Learned estimates of DFT results:

HfFe$_2$Al$_{10}$ (space group Cmcm, #63) by ML-r2SCAN meta-GGA => predicted band gap 0.00 eV
β-YF3-type YF$_3$ (010)–Pt$_3$Sn (111) interface by ML-r2SCAN+rVV10 with HSE06 band edges => electron barrier 4.38 eV
ordered PbAs$_{0.25}$P$_{0.75}$ (space group P$\bar{3}$, #147), temperature: 300 by ML-r2SCAN+rVV10 => mean lattice thermal conductivity with one isotope of each element at 300 K by the Boltzmann equation in r2SCAN 1.32 W/(m K)
amorphous B53N47 at 2.529 g/cm³ by ML-r2SCAN+rVV10 (remark: a learned potential made the glass) => Young's modulus 276 GPa
Ba$_{0.5}$Sr$_{0.5}$Hf$_{0.5}$Sn$_{0.5}$O$_3$–Ba$_{0.5}$Pb$_{0.5}$Hf$_{0.75}$Ge$_{0.25}$O$_3$ heterointerface on PbTiS$_3$(001) by an ML model of a dielectric-dependent hybrid + SOC (remark: this method failed a lab check) => hole barrier from the first layer into the second -1.05 eV
Ba2AgSb (space group Fm-3m), C on Sb's site, in the growth that favours it most by ML-r2SCAN+rVV10 with HSE06 band edges (remark: further charges may be stable) => formation energy with Fermi level in mid gap 4.09 eV
Sr$_4$PdSe$_3$ (space group R$\bar{3}$m, #166), calculated at 300 K by ML-r2SCAN meta-GGA => isotopically pure lattice thermal conductivity 3.8 W/(m K)
AgCoGa$_5$ (space group P4/mmm, #123), (101) surface plane by ML-r2SCAN meta-GGA => surface energy 0.88 J/m²
La8Mg3Co2 (space group C2/m) by ML-r2SCAN meta-GGA => predicted band gap 0.00 eV
ScAl$_4$Zn$_4$RhAu$_3$ (space group P4/mmm, #123) by ML-r2SCAN meta-GGA => energy of formation -0.50 eV per atom
Ag5Si (space group Cm) by ML-r2SCAN meta-GGA => bulk modulus 105 GPa
glassy Si$_{0.58}$Sr$_{0.18}$B$_{0.16}$Ba$_{0.08}$O$_{1.66}$ by ML-r2SCAN meta-GGA (remark: a learned potential made the glass) => static dielectric constant 6.67
BiTi$_6$Te$_{13}$Br (space group R3, #146) by ML-optB88-vdW => energy of formation -0.67 eV per atom
GeNi$_4$H$_2$ (space group P3m1, #156) by ML-r2SCAN+D4 => shear modulus 61 GPa
NaBi5Ta4O18 (space group Cm), (010) surface by ML-r2SCAN meta-GGA => surface energy 1.00 J/m²
ZnBeO$_2$ (space group I$\bar{4}$2d, #122) by ML-DD-RSH-CAM => predicted band gap 6.37 eV
Pu7Np28Fe2Bi2O40 (space group R3m) by ML-r2SCAN+U => energy of formation -2.95 eV per atom
Zr6C4P (space group Cmcm), (170) surface by ML-DFT (PBEsol) => surface energy 2.10 J/m²
RhGeTe (space group Pbca, #61), Te-site Sb ($\mathrm{Sb_{Te}}$) by ML-r2SCAN with HSE06 band edges (remark: further charges may be stable) => transition level above valence band (0/-1) 0.00 eV
ScGa on GaAs(001) by ML-r2SCAN meta-GGA => interface energy -0.37 J/m²
glassy Ge$_{24}$S$_{47}$Se$_{16}$Si$_{13}$ by ML-r2SCAN+D3 (remark: a learned potential made the glass) => predicted gap without tail states 2.16 eV
Nd$_3$Zn$_4$Ga$_4$ (space group Immm, #71), (100) surface plane by ML-r2SCAN meta-GGA => work function 3.87 eV
Cu4BC3N2 (space group I-4m2) by ML-r2SCAN+rVV10 => plasma frequency 3.72 eV
R-3 MgTiO3(0001) on Im-3m W(100), fit 3 by ML-r2SCAN+rVV10 (remark: this method failed a lab check) => work of separation 2.24 J/m²
cobalt carbonate (space group Pnma, #62), O-site N ($\mathrm{N_{O}}$), under the most favorable growth conditions for the defect by ML-r2SCAN with HSE06 band edges (remark: further charges may be stable) => formation energy with Fermi level in mid gap 2.42 eV
La$_3$Al$_4$Ge$_2$ (space group C2/m, #12) by ML-r2SCAN meta-GGA => energy of formation -0.72 eV per atom
glassy Si$_{0.68}$In$_{0.32}$O$_{1.84}$ by ML-r2SCAN+rVV10 (remark: a learned potential made the glass) => formation energy -2.58 eV/atom
SbBO$_3$ (space group R$\bar{3}$c, #167) by ML-r2SCAN meta-GGA (remark: without LO-TO splitting) => top optical phonon 1226 cm⁻¹
barium sulfide (space group Fm$\bar{3}$m, #225), (110) surface plane, from the bulk band edges by ML-r2SCAN meta-GGA => ionization potential 4.55 eV
Ga$_4$Si$_2$S$_5$O$_5$ (space group Pnnm, #58), (011) surface plane by ML-RPBE => adsorption energy of CO by RPBE -0.34 eV
Al0.625Ga0.375As/Zn0.5Mg0.5S0.1875Se0.8125 on Ge(110) by ML-HSE06 + SOC (remark: this method failed a lab check) => electron barrier from the first layer into the second -0.19 eV
Bi(0001) on Sr-ended SrSnO3(010) (orthorhombic perovskite structure) by ML-r2SCAN+rVV10 (remark: this method failed a lab check) => work of separation 0.37 J/m²